ML estimates for possibly hypothetical materials

Q: What does ML-r2SCAN with HSE06 band edges give for Mg replacing Sr (MgSr) in orthorhombic SrCa<sub>2</sub>S<sub>3</sub> (space group Immm, orthorhombic) (remark: further charges may be stable)?
A: The (0/−1) acceptor level above the valence band is 3.6 eV.